Surrogate-model predictions

At the ML-DFT-r2SCAN level, the niobium–vacancy pair moving on the silver sublattice in fcc elemental silver (Fm-3m, #225) shows a migration barrier of 0.64 eV.

According to surrogate DFT-r2SCAN, In(i) migration in rhombohedral lanthanum aluminum oxide (R-3c, #167) (charge state +1) has a migration barrier of 1.18 eV.

At the ML-predicted DFT-r2SCAN level, La migration by the vacancy mechanism in BN (F-43m) (zinc-blende, on B's site, paired with a vacancy of B, charge -3) shows a migration barrier of 4.01 eV.

According to ML-estimated DFT-r2SCAN, the aluminum–vacancy pair moving on the nitrogen sublattice in rock-salt titanium mononitride (Fm-3m, #225) has a migration barrier of 3.88 eV.

According to estimated DFT-HSE06, Ru(i) migration in wurtzite beryllia (P6_3mc, #186) (charge state +2) has a migration barrier of 2.18 eV.

At the estimated DFT-r2SCAN level, Sb(i) migration in bixbyite scandium(III) oxide (Ia-3, #206) (charge state +3) shows a migration barrier of 1.85 eV.

According to estimated DFT-HSE06, Ge(i) migration in fluorite-type calcium fluoride (Fm-3m, #225) (charge state +2) has a migration barrier of 1.72 eV.

At the surrogate DFT-r2SCAN level, N(i) migration in monoclinic hafnium dioxide (P2_1/c, #14) (charge state -3) shows a migration barrier of 2.32 eV.

At the ML-DFT-r2SCAN level, Re(i) migration in rutile stannic oxide (P4_2/mnm, #136) (charge state +2) shows a migration barrier of 1.42 eV.

According to ML-DFT-r2SCAN, the copper–vacancy pair moving on the germanium sublattice in diamond-cubic germanium (Fd-3m, #227) (charge state -1) has a migration barrier of 0.89 eV.

At the ML-predicted DFT-r2SCAN level, Na(i) migration in rock-salt magnesia (Fm-3m, #225) (charge state +1) shows a migration barrier of 1.18 eV.

At the ML-predicted DFT-r2SCAN level, the chromium–vacancy pair moving on the silicon sublattice in 4H-silicon carbide (P6_3mc, #186) (charge state +1) shows a migration barrier of 5.36 eV.

According to estimated DFT-r2SCAN, Ca(i) migration in zinc-blende boron arsenide (F-43m, #216) (charge state +2) has a migration barrier of 1.82 eV.

According to estimated DFT-HSE06, B(i) migration in bixbyite indium sesquioxide (Ia-3, #206) (charge state +1) has a migration barrier of 1.53 eV.

According to ML-predicted DFT-HSE06, N(i) migration in monoclinic zirconium oxide (P2_1/c, #14) (charge state +1) has a migration barrier of 2.6 eV.

At the ML-predicted DFT-HSE06 level, Sb(i) migration in orthorhombic yttrium trifluoride (Pnma, #62) (charge state +1) shows a migration barrier of 0.95 eV.